fwiw the ML-estimated high-frequency dielectric constant of BaV2H8O10 is 2.9